Machine-learning estimates for known or invented materials.

KMgO4P (P2_1) by ML-r2SCAN -> B_0 41.2 GPa